Surrogate-model predictions

When the O_N-Zr_Si pair in β-Si3N4 is calculated with ML-predicted HSE06, the binding energy for O_N(-1) + Zr_Si(0) → O_N–Zr_Si(-1) is 1.16 eV. When interstitial O immediately neighbouring the Cl-on-Ge substitution in germanium is calculated with estimated HSE06, the pair binding energy for a Fermi level at the valence band's top is 0.52 eV.